# ML estimates for known or invented materials (not first-principles results)

ML-HSE06 with spin–orbit coupling predicts that the In₀.₁₂₅Al₀.₃₇₅Ga₀.₅N–Ga₀.₁₈₇₅Al₀.₈₁₂₅N heterointerface, pseudomorphic on GaN(0001) (remark: this method failed a lab check) has a conduction band offset Ec(Al₀.₈₁₂₅Ga₀.₁₈₇₅N) − Ec(In₀.₁₂₅Al₀.₃₇₅Ga₀.₅N) of 1.0 eV. ML-HSE06 with spin–orbit coupling gives In0.1875Al0.125Ga0.6875As/AlAs on GaAs(001) (remark: this method failed a lab check) a conduction band offset Ec(AlAs) − Ec(In₀.₁₈₇₅Al₀.₁₂₅Ga₀.₆₈₇₅As) of 0.2 eV. ML-HSE06 with spin–orbit coupling predicts that Al0.625Ga0.375N/In0.125Al0.5Ga0.375N on GaN(10−10) (remark: this method failed a lab check) has a conduction band offset Ec(In₀.₁₂₅Al₀.₅Ga₀.₃₇₅N) − Ec(Al₀.₆₂₅Ga₀.₃₇₅N) of -0.5 eV. ML-HSE06 with spin–orbit coupling predicts that the GaAs–In₀.₀₆₂₅Al₀.₉₃₇₅As₀.₁₂₅P₀.₈₇₅ heterointerface, pseudomorphic on InP(001) (remark: this method failed a lab check) has a conduction band offset Ec(In₀.₀₆₂₅Al₀.₉₃₇₅As₀.₁₂₅P₀.₈₇₅) − Ec(GaAs) of 0.1 eV. ML-HSE06 with spin–orbit coupling gives In0.125Al0.375Ga0.5N/In0.125Al0.625Ga0.25N on GaN(0001) (remark: this method failed a lab check) a conduction band offset Ec(In₀.₁₂₅Al₀.₆₂₅Ga₀.₂₅N) − Ec(In₀.₁₂₅Al₀.₃₇₅Ga₀.₅N) of 0.3 eV. ML-HSE06 with spin–orbit coupling gives the Ge–Ga₀.₀₆₂₅In₀.₉₃₇₅P heterointerface, pseudomorphic on GaAs(001) (remark: this method failed a lab check) a conduction band offset Ec(In₀.₉₃₇₅Ga₀.₀₆₂₅P) − Ec(Ge) of -0.1 eV. ML-HSE06 with spin–orbit coupling gives the Ge₀.₄₃₇₅Si₀.₅₆₂₅–Ge₀.₁₂₅Si₀.₈₇₅ heterointerface, pseudomorphic on Si₀.₂₅Ge₀.₇₅(001) (remark: this method failed a lab check) a conduction band offset Ec(Si₀.₈₇₅Ge₀.₁₂₅) − Ec(Si₀.₅₆₂₅Ge₀.₄₃₇₅) of -0.3 eV. ML-HSE06 with spin–orbit coupling gives the InAs–GaAs heterointerface, pseudomorphic on GaP(001) (remark: this method failed a lab check) a conduction band offset Ec(GaAs) − Ec(InAs) of 0.8 eV. ML-HSE06 with spin–orbit coupling gives the Ga₀.₆₂₅Al₀.₃₇₅As–Al₀.₉₃₇₅Ga₀.₀₆₂₅As₀.₈₇₅P₀.₁₂₅ heterointerface, pseudomorphic on GaAs(001) (remark: this method failed a lab check) a conduction band offset Ec(Al₀.₉₃₇₅Ga₀.₀₆₂₅As₀.₈₇₅P₀.₁₂₅) − Ec(Al₀.₃₇₅Ga₀.₆₂₅As) of -0.2 eV. ML-HSE06 with spin–orbit coupling gives the Ga₀.₂₅In₀.₇₅As–InP heterointerface, pseudomorphic on InAs(001) (remark: this method failed a lab check) a conduction band offset Ec(InP) − Ec(In₀.₇₅Ga₀.₂₅As) of 0.5 eV. ML-HSE06 with spin–orbit coupling predicts that the Ga₀.₂₅In₀.₇₅As–Ga₀.₅In₀.₅As heterointerface, pseudomorphic on In₀.₂₅Ga₀.₇₅As(110) (remark: this method failed a lab check) has a conduction band offset Ec(In₀.₅Ga₀.₅As) − Ec(In₀.₇₅Ga₀.₂₅As) of 0.1 eV. ML-HSE06 with spin–orbit coupling gives In0.375Al0.625As0.375P0.625/Al0.875Ga0.125As0.875Sb0.125 on GaAs(001) (remark: this method failed a lab check) a conduction band offset Ec(Al₀.₈₇₅Ga₀.₁₂₅As₀.₈₇₅Sb₀.₁₂₅) − Ec(In₀.₃₇₅Al₀.₆₂₅As₀.₃₇₅P₀.₆₂₅) of 0.0 eV. ML-HSE06 with spin–orbit coupling predicts that the Al₀.₇₅Ga₀.₂₅As₀.₅₆₂₅Sb₀.₄₃₇₅–Cd₀.₃₁₂₅Mg₀.₆₈₇₅Se₀.₆₂₅Te₀.₃₇₅ heterointerface, pseudomorphic on InP(001) (remark: this method failed a lab check) has a conduction band offset Ec(Cd₀.₃₁₂₅Mg₀.₆₈₇₅Se₀.₆₂₅Te₀.₃₇₅) − Ec(Al₀.₇₅Ga₀.₂₅As₀.₅₆₂₅Sb₀.₄₃₇₅) of -0.3 eV. ML-HSE06 with spin–orbit coupling gives the Al₀.₉₃₇₅In₀.₀₆₂₅As–In₀.₅₆₂₅Ga₀.₄₃₇₅As₀.₃₁₂₅P₀.₆₈₇₅ heterointerface, pseudomorphic on InP(001) (remark: this method failed a lab check) a conduction band offset Ec(In₀.₅₆₂₅Ga₀.₄₃₇₅As₀.₃₁₂₅P₀.₆₈₇₅) − Ec(In₀.₀₆₂₅Al₀.₉₃₇₅As) of -0.4 eV. ML-HSE06 with spin–orbit coupling gives the Hg₀.₂₅Zn₀.₆₂₅Mg₀.₁₂₅Se–In₀.₃₁₂₅Al₀.₁₈₇₅Ga₀.₅As heterointerface, pseudomorphic on InP(001) (remark: this method failed a lab check) a conduction band offset Ec(In₀.₃₁₂₅Al₀.₁₈₇₅Ga₀.₅As) − Ec(Hg₀.₂₅Zn₀.₆₂₅Mg₀.₁₂₅Se) of 0.1 eV. ML-HSE06 with spin–orbit coupling predicts that the Ga₀.₆₂₅Al₀.₃₇₅P–Al₀.₈₁₂₅In₀.₁₈₇₅As heterointerface, pseudomorphic on GaAs(001) (remark: this method failed a lab check) has a conduction band offset Ec(In₀.₁₈₇₅Al₀.₈₁₂₅As) − Ec(Al₀.₃₇₅Ga₀.₆₂₅P) of 0.2 eV. ML-HSE06 with spin–orbit coupling predicts that the Al₀.₁₂₅Ga₀.₈₇₅As₀.₁₂₅Sb₀.₈₇₅–Ga₀.₆₈₇₅Al₀.₃₁₂₅Sb heterointerface, pseudomorphic on InAs(001) (remark: this method failed a lab check) has a conduction band offset Ec(Al₀.₃₁₂₅Ga₀.₆₈₇₅Sb) − Ec(Al₀.₁₂₅Ga₀.₈₇₅As₀.₁₂₅Sb₀.₈₇₅) of 0.3 eV. ML-HSE06 with spin–orbit coupling gives the GaAs–GaSb₀.₁₈₇₅As₀.₈₁₂₅ heterointerface, pseudomorphic on ZnSe₀.₈₁₂₅Te₀.₁₈₇₅(110) (remark: this method failed a lab check) a conduction band offset Ec(GaAs₀.₈₁₂₅Sb₀.₁₈₇₅) − Ec(GaAs) of 0.1 eV. ML-HSE06 with spin–orbit coupling gives the Ga₀.₉₃₇₅In₀.₀₆₂₅As–In₀.₃₇₅Ga₀.₆₂₅As₀.₂₅P₀.₇₅ heterointerface, pseudomorphic on InP(001) (remark: this method failed a lab check) a conduction band offset Ec(In₀.₃₇₅Ga₀.₆₂₅As₀.₂₅P₀.₇₅) − Ec(In₀.₀₆₂₅Ga₀.₉₃₇₅As) of 0.2 eV. ML-HSE06 with spin–orbit coupling gives the Ge₀.₅Si₀.₅–Si₀.₃₄₃₇₅Ge₀.₆₂₅Sn₀.₀₃₁₂₅ heterointerface, pseudomorphic on GaAs(001) (remark: this method failed a lab check) a conduction band offset Ec(Si₀.₃₄₃₇₅Ge₀.₆₂₅Sn₀.₀₃₁₂₅) − Ec(Si₀.₅Ge₀.₅) of 0.2 eV. ML-HSE06 with spin–orbit coupling predicts that the In₀.₉₃₇₅Al₀.₀₆₂₅As₀.₆₈₇₅Sb₀.₃₁₂₅–Ga₀.₀₆₂₅In₀.₉₃₇₅As heterointerface, pseudomorphic on InP(001) (remark: this method failed a lab check) has a conduction band offset Ec(In₀.₉₃₇₅Ga₀.₀₆₂₅As) − Ec(In₀.₉₃₇₅Al₀.₀₆₂₅As₀.₆₈₇₅Sb₀.₃₁₂₅) of -0.2 eV. ML-HSE06 with spin–orbit coupling predicts that the Zn₀.₈₇₅Mg₀.₁₂₅O–In₀.₁₂₅Al₀.₃₇₅Ga₀.₅N heterointerface, pseudomorphic on Al₀.₁₂₅Ga₀.₈₇₅N(0001) (remark: this method failed a lab check) has a conduction band offset Ec(In₀.₁₂₅Al₀.₃₇₅Ga₀.₅N) − Ec(Mg₀.₁₂₅Zn₀.₈₇₅O) of 0.2 eV. ML-HSE06 with spin–orbit coupling gives the In₀.₄₃₇₅Al₀.₅₆₂₅As₀.₃₇₅Sb₀.₆₂₅–Cd₀.₇₅Zn₀.₂₅Se heterointerface, pseudomorphic on GaSb(110) (remark: this method failed a lab check) a conduction band offset Ec(Zn₀.₂₅Cd₀.₇₅Se) − Ec(In₀.₄₃₇₅Al₀.₅₆₂₅As₀.₃₇₅Sb₀.₆₂₅) of -0.8 eV. ML-HSE06 with spin–orbit coupling predicts that Al0.375Ga0.625N/In0.0625Al0.6875Ga0.25N on GaN(10−10) (remark: this method failed a lab check) has a conduction band offset Ec(In₀.₀₆₂₅Al₀.₆₈₇₅Ga₀.₂₅N) − Ec(Al₀.₃₇₅Ga₀.₆₂₅N) of 0.1 eV.